Estimates, from a fitted model

Columns: ML-estimated atomic volume [Å³]; ML-estimated enthalpy of formation ΔH_f [eV/atom]; ML-estimated Debye temperature [kelvin]
NaHC₃S₂O₄F₆, 14.00, -1.4, 210
Mn0.17Zn0.83Al2O4, 9.61, -3.1, 730
Rh3 Sc1 Si1, 14.53, -1.0, 400
Cl1 I1 Pd1, 28.3, -0.43, 130
F1 I1, 25.2, -0.9, 140
Mg₀.₀₈Ga₁.₉₂O₃, 10.47, -2.3, 560
P4 Zr1, 17.70, -0.68, 470
Al1 Cu1 H1 O5 Si1, 9.94, -2.4, 600